glassy As45Sb9Te46 (at.%) was studied in an ML model of a learned potential, where its mass density equals 5.46 g/cm^3.
amorphous Al71Si29 oxynitride with 40% N was studied in an ML model of a learned potential, where its mass density equals 2.92 g/cm^3.
Within an ML model of a learned potential, glassy Ge56Si7Se37 (at.%) is found to have a mass density of 4.53 g/cm^3.
amorphous As53Sr30Mg17 oxide was studied in an ML model of a learned potential, where its mass density equals 3.96 g/cm^3.
Within an ML model of a learned potential, glassy (MgO)0.488(Y2O3)0.163(SiO2)0.267(TiO2)0.081 is found to have a mass density of 3.70 g/cm^3.
glassy (SiO2)0.561(Ta2O5)0.22(MgO)0.171(TiO2)0.049 was studied in an ML model of a learned potential, where its mass density equals 4.29 g/cm^3.
amorphous Sb13Ge7Si10Se70 was studied in an ML model of a learned potential, where its mass density equals 4.15 g/cm^3.
Within an ML model of a learned potential, glassy (SiO2)0.691(La2O3)0.235(TiO2)0.074 is found to have a mass density of 4.02 g/cm^3.